Neural-network predictions for possibly hypothetical materials (not first-principles results).

When monolayer h-BN on PtTe is calculated with ML-r2SCAN+rVV10, the unrelaxed work of adhesion is 0.26 J m-2.
We ran ML-r2SCAN on the (100) surface of Al2Ti2O7 (space group P41212) and found that its E<sub>vac</sub> − E<sub>VBM</sub> is 7.73 eV.
We ran ML-r2SCAN+rVV10 with HSE06 band edges on the m-LaVO<sub>4</sub> (001)/HgGe<sub>3</sub>O<sub>7</sub> (001) (P2<sub>1</sub>/m) interface and found that its barrier height for holes going from LaVO<sub>4</sub> to HgGe<sub>3</sub>O<sub>7</sub> is -0.59 eV.
We ran ML-r2SCAN on amorphous cobalt-iron-scandium-boron alloy (45 at.% Co, 14 at.% Fe, 10 at.% Sc and 31 at.% B) (remark: a learned potential made the glass) and found that its gravimetric density is 6.85 g/cm³.
When NiTiF<sub>6</sub> (space group F-43m, #216) is calculated with ML-HSE06, the high-frequency dielectric constant is 2.29.
When P63/mmc Ru2B3(10-12) on R-3m NiCl2(0001) is calculated with ML-r2SCAN+rVV10 (remark: this method failed a lab check), the interface separation energy is 0.51 J m-2.
When the RbTl<sub>3</sub>Se<sub>2</sub>(201) surface (space group C2/m, #12) is calculated with ML-r2SCAN, the E<sub>vac</sub> − E<sub>VBM</sub> is 3.56 eV.
We ran ML-r2SCAN with HSE06 band edges on substitutional Cr on the Ga site (Cr<sub>Ga</sub>) in calcium gallium sulfide (CaGa<sub>2</sub>S<sub>4</sub>) (space group Fddd, #70) (remark: further charges may be stable) and found that its (0/-1) level relative to the valence band maximum is 2.30 eV.
We ran ML-HSE06 on C<sub>15</sub>H<sub>10</sub>P<sub>2</sub>O<sub>2</sub>Os (space group Cc, #9) and found that its predicted band gap E<sub>g</sub> is 3.77 eV.
When monolayer PtS2 on MoSi2(110) is calculated with ML-r2SCAN+rVV10 with HSE06 band edges (remark: this method failed a lab check), the Schottky barrier to the conduction band is 1.01 eV.
When HfAuIn (space group P-6m2, #187) is calculated with ML-r2SCAN, the bulk resistivity at room temperature is 53 uOhm cm.
When a two-layer PdPS slab is calculated with ML-r2SCAN+rVV10 (remark: this method failed a lab check), the separation work is 0.440 J m-2.
When LaAl0.5Sc0.5O3/SrHf0.25Sn0.75O3 on La0.5Y0.5Ga0.5Sc0.5O3(001) is calculated with an ML model of a dielectric-dependent hybrid + spin-orbit coupling (remark: this method failed a lab check), the barrier height for electrons going from LaAl<sub>0.5</sub>Sc<sub>0.5</sub>O<sub>3</sub> to SrHf<sub>0.25</sub>Sn<sub>0.75</sub>O<sub>3</sub> is -1.41 eV.
When Sr<sub>3</sub>MoN<sub>4</sub> (space group Pmn2<sub>1</sub>, #31) (at a temperature of 300 K) is calculated with ML-r2SCAN, the phonon thermal conductivity of the isotopically pure crystal is 5.1 W m-1 K-1.
When K<sub>5</sub>RbMg<sub>6</sub>XeF<sub>20</sub> (space group P-1, #2) is calculated with ML-HSE06, the predicted band gap E<sub>g</sub> is 4.22 eV.
When amorphous Al57Ti32Ta11 oxide is calculated with ML-r2SCAN+rVV10 (remark: a learned potential made the glass), the gravimetric density is 4.19 g/cm³.
We ran ML-r2SCAN with HSE06's shift on a-Hf<sub>32</sub>La<sub>5.7</sub>O<sub>41.7</sub>N<sub>20.6</sub> (remark: a learned potential made the glass; this method failed a lab check) and found that its predicted Tauc gap energy E<sub>T</sub> is 3.56 eV.
When Cs<sub>2</sub>Li<sub>2</sub>PaTe<sub>4</sub> (space group C2/m, #12) is calculated with ML-r2SCAN+rVV10, the formation enthalpy is -1.30 eV atom⁻¹.
We ran ML-r2SCAN on Cd<sub>3</sub>MgS<sub>4</sub> (space group P-43m, #215) and found that its hole effective mass m<sub>h</sub>* is 1.09 m0.
We ran ML-r2SCAN with HSE06 band edges on substitutional Sr on the Ag site (Sr<sub>Ag</sub>) in AgCu<sub>2</sub>SbS<sub>4</sub> (space group I-42m, #121) (defect formation energy minimized over growth conditions) (remark: further charges may be stable) and found that its defect formation energy at mid-gap is 1.47 eV.
When N migration by the vacancy mechanism in TiMn7Ga3N5 (space group Fmm2) (path: the easiest) is calculated with ML-r2SCAN on a learned potential's paths, the barrier height for migration is 1.63 eV.
When a-Si<sub>20.6</sub>Ta<sub>12.6</sub>O<sub>54.8</sub>N<sub>12</sub> is calculated with an ML model of a learned potential, the specific mass is 4.32 g/cm³.
We ran ML-r2SCAN+rVV10 with HSE06 band edges on C on Sb's site in InAl2Sb3 (space group Cc) (remark: further charges may be stable) and found that its (0/-1) level relative to the valence band maximum is 0.02 eV.
We ran ML-r2SCAN on the Ta<sub>2</sub>Fe<sub>4</sub>ZnSn(01-15) surface (space group R-3m, #166) and found that its work function Φ is 4.17 eV.